This document contains no calculations or measurements, only machine-learned estimates of what each named method would give. Some random noise has been added.

For reference, the surrogate r2SCAN interfacial work of separation (both surfaces relaxed, impurity retained by the one that binds it more strongly) for the interface between NiAl(110) and TiO2-ended cubic perovskite-type SrTiO3(001) containing 5.5e14 S atoms per square centimetre (remark: not checked against measurements) is 0.08 J/m2.
If surrogate r2SCAN+rVV10 is used for the Bi(0001)/CoSi2(111) (fluorite structure) stack with a sheet density of 1.3e15 H atoms per cm² between the layers (remark: this method has passed no lab check, and failed one on pairs that react), the resulting work of separation (relaxed separated slabs minus the joined interface, per unit area, with the impurity on its preferred side) is about 0.4 J/m².
Next is a single As atom replacing N in the first coordination shell of the Al monovacancy in AlN, where surrogate HSE06 puts the neutral-pair binding energy at about 5.0 eV.
If you need the binding energy (neutral pair relative to its separate neutral parts, positive if bound) for the As_Si substitutional defect and Ca occupying one Si site on neighbouring sites in Si (Fd-3m), surrogate HSE06 gives 1.9 eV.
For the PdSi (MnP type)/Si(110) heterointerface hosting an extra F atom between lattice sites (remark: an idealized interface), the interface segregation energy (lowest-energy interface site minus semiconductor bulk site) expected from surrogate r2SCAN is -1.1 eV.
We report the surrogate r2SCAN segregation energy (energy change on moving the dopant from inside the semiconductor to its most stable interface site) for an extra Ag atom between lattice sites in the interfacial region of amorphous Al0.6Si0.4O1.7/Si(001) (remark: an idealized interface; a learned potential made the glass) as -1.7 eV.
Note on Ta(110)/baddeleyite-type HfO2(001) with B at 10.7 atoms per nm² between film and substrate (remark: not checked against measurements): film-substrate work of separation (including relaxation, with the impurity remaining on the surface where it is more stable) with surrogate r2SCAN is 1.1 J/m2.
For reference, the surrogate HSE06 trapping energy (energy released when the neutral cluster binds one more neutral interstitial) for the defect in Ge (Fd-3m) made by adding the W interstitial to the B2V cluster is about 4.8 eV.
The value we adopt for the surrogate HSE06 defect-pair binding energy of the Ti monovacancy next to As substituting for Ti in TiO2 (P42/mnm) (remark: all defects neutral) is 3.32 eV.
Question: For a layer of CuPd(110) on a substrate of rutile-type GeO2(110) with P at 7.5 atoms per nm² sandwiched between them (remark: this method failed a lab check: a work of adhesion's change between two substrates), what is the separation energy per unit area (after relaxation, impurity kept on the side that minimizes the energy) in surrogate r2SCAN+rVV10? Answer: 1.1 J/m2.
The surrogate HSE06 prediction for the pair binding energy (neutral charge states, negative if unbound) of Pt on the Al sublattice in the first coordination shell of Si at a site normally held by Al in α-Al2O3 is 0.9 eV.
Within the surrogate HSE06 approximation, the complex binding energy (sum of the two neutral formation energies minus that of the neutral pair) for a complex of the S_i defect and Ru occupying one Ge site at nearest-neighbour separation in SiGe, ordered as zinc blende (the real alloy is random) takes the value about 1.5 eV.
Checked the surrogate r2SCAN+rVV10 relaxed work of separation (cost per unit area of detaching the film, with the impurity on the more favourable face) for the interface between Cu(001) and MoSi2(001) (molybdenum disilicide structure) containing 7.8e14 Cl atoms per square centimetre (remark: this method has passed no lab check, and failed one on pairs that react) and got 0.6 J/m2.
